# Learned estimates of DFT results for possibly hypothetical materials

Task: estimate the ML-DFT-r2SCAN result for a neutral oxygen monovacancy in orthorhombic Ba$_{2}$Ni$_{2}$O$_{5}$ [Pbam] (O-rich growth conditions).
Answer: formation energy 0.94 eV

Q: What does ML-DFT-r2SCAN give for a V_Ca (q = 0) center in rhombohedral Ca2AuN [No. 160] (Ca-rich)?
A: The formation energy is 3.90 eV.

Q: What does ML-DFT-r2SCAN give for a neutral hafnium monovacancy in hexagonal Pd$_{2}$HfGa [P6$_{3}$/mmc] (Hf-rich growth conditions)?
A: The formation energy is 3.56 eV.

Task: estimate the ML-DFT-r2SCAN result for a neutral zirconium monovacancy in hexagonal Zr$_{2}$Pd [P6$_{3}$/mmc] (Zr-rich growth conditions).
Answer: formation energy 2.09 eV

Q: What does ML-DFT-r2SCAN give for a neutral gallium monovacancy in orthorhombic CoGa$_{3}$Si$_{2}$O$_{10}$ [P2$_{1}$2$_{1}$2] (Ga-rich growth conditions)?
A: The formation energy is 9.27 eV.

Q: What does ML-DFT-r2SCAN give for a neutral oxygen monovacancy in orthorhombic Ca$_{5}$(BO$_{3}$)$_{3}$F [Pnma] (O-rich growth conditions)?
A: The formation energy is 6.46 eV.

Task: estimate the ML-DFT-r2SCAN result for a neutral platinum monovacancy in orthorhombic Ho$_{3}$Pt$_{2}$Mg$_{9}$ [Immm] (Pt-rich growth conditions).
Answer: formation energy 3.38 eV

Q: What does ML-DFT-r2SCAN give for a neutral O vacancy in RbFe7O12 [Im-3] (O-rich)?
A: The formation energy is 2.04 eV.

Task: estimate the ML-DFT-r2SCAN result for a neutral oxygen monovacancy in orthorhombic Tl$_{4}$Mo$_{4}$O$_{13}$ [Pmma] (O-rich growth conditions).
Answer: formation energy 3.51 eV

Task: estimate the ML-DFT-r2SCAN result for a neutral gallium monovacancy in tetragonal PtGa [P4/mmm] (Ga-rich growth conditions).
Answer: formation energy 0.38 eV

Q: What does ML-DFT-r2SCAN give for a neutral lithium monovacancy in orthorhombic Li$_{4}$ZrO$_{4}$ [Cmcm] (Li-rich growth conditions)?
A: The formation energy is 4.85 eV.

Task: estimate the ML-DFT-r2SCAN result for a neutral H vacancy in H14C4I2N3O9 [Pna21] (H-rich).
Answer: formation energy 1.40 eV

Task: estimate the ML-DFT-r2SCAN result for a neutral indium monovacancy in orthorhombic InNb$_{2}$F$_{11}$ [Ibam] (In-rich growth conditions).
Answer: formation energy 1.40 eV

Q: What does ML-DFT-r2SCAN give for a neutral titanium monovacancy in orthorhombic Ti$_{2}$Pd$_{3}$ [Immm] (Ti-rich growth conditions)?
A: The formation energy is 2.23 eV.

Q: What does ML-DFT-r2SCAN give for a neutral Cu vacancy in Cu2HgSiSe3S [Cm] (Cu-rich)?
A: The formation energy is 0.24 eV.

Task: estimate the ML-DFT-r2SCAN result for a neutral phosphorus monovacancy in rhombohedral MgAlPS [R3m] (P-rich growth conditions).
Answer: formation energy 4.69 eV

Q: What does ML-DFT-r2SCAN give for a neutral oxygen monovacancy in cubic Ba$_{2}$ZrGeO$_{6}$ [Fm$\bar{3}$m] (O-rich growth conditions)?
A: The formation energy is 5.56 eV.

Task: estimate the ML-DFT-r2SCAN result for a neutral cobalt monovacancy in monoclinic Co$_{6}$Nb$_{19}$ [C2/m] (Co-rich growth conditions).
Answer: formation energy 2.10 eV

Task: estimate the ML-DFT-r2SCAN result for a neutral manganese monovacancy in orthorhombic La$_{2}$IrMn$_{3}$ [Fmmm] (Mn-rich growth conditions).
Answer: formation energy 0.93 eV

Task: estimate the ML-DFT-r2SCAN result for a neutral copper monovacancy in tetragonal Ti$_{3}$Cu$_{4}$Si$_{6}$ [I4/mmm] (Cu-rich growth conditions).
Answer: formation energy 0.83 eV

Task: estimate the ML-r2SCAN+rVV10 result for a neutral iodine monovacancy in rhombohedral Cs$_{9}$Ag$_{3}$As$_{2}$I$_{6}$ [R$\bar{3}$m] (I-rich growth conditions).
Answer: formation energy 3.75 eV

Task: estimate the ML-DFT-r2SCAN result for a neutral O vacancy in LaIn3O6 [Ia-3] (O-rich).
Answer: formation energy 4.25 eV

Q: What does ML-DFT-r2SCAN give for a neutral germanium monovacancy in orthorhombic ScMoGe [Pnma] (Ge-rich growth conditions)?
A: The formation energy is 3.87 eV.

Task: estimate the ML-DFT-r2SCAN result for a neutral oxygen monovacancy in cubic La$_{8}$MgIr$_{7}$O$_{24}$ [Pm$\bar{3}$m] (O-rich growth conditions).
Answer: formation energy 3.33 eV

Q: What does ML-r2SCAN+rVV10 give for a neutral tellurium monovacancy in triclinic AgGe$_{2}$Te$_{3}$ [P$\bar{1}$] (Te-rich growth conditions)?
A: The formation energy is 1.07 eV.

Q: What does ML-r2SCAN+rVV10 give for a neutral bismuth monovacancy in monoclinic AlTlBi$_{14}$Te$_{23}$ [C2/m] (Bi-rich growth conditions)?
A: The formation energy is 1.57 eV.

Task: estimate the ML-DFT-r2SCAN result for a neutral F vacancy in Ba5(BO3)3F [Pnma] (F-rich).
Answer: formation energy 6.70 eV

Q: What does ML-r2SCAN+rVV10 give for a neutral Cu vacancy in Cu3TaTe2Se2 [Cmm2] (Cu-rich)?
A: The formation energy is 0.80 eV.

Q: What does ML-DFT-r2SCAN give for a neutral As vacancy in CaGa2As2 [R-3m] (As-rich)?
A: The formation energy is 3.22 eV.

Q: What does ML-r2SCAN+rVV10 give for a neutral Zr vacancy in MgZrSe [P4/nmm] (Zr-rich)?
A: The formation energy is 1.81 eV.

Task: estimate the ML-DFT-r2SCAN result for a neutral N vacancy in Ca3Pu2TaN6 [C2/m] (N-rich).
Answer: formation energy 2.97 eV

Q: What does ML-DFT-r2SCAN give for a neutral oxygen monovacancy in tetragonal NiTaVO$_{6}$ [P4$_{2}$nm] (O-rich growth conditions)?
A: The formation energy is 3.05 eV.